Surrogate-model predictions

ML-predicted r²SCAN+rVV10 run on MnSb(10-10) (P63/mmc)/Cu2ZnGeTe4(001) (I-4) (remark: this method failed a lab check: work of separation) finished: work of separation = 0.9 J/m²
ML-predicted r²SCAN+rVV10 run on NiO(100) (Fm-3m)/CsPbBr3(010) (Pnma) finished: work of separation = 0.56 J/m²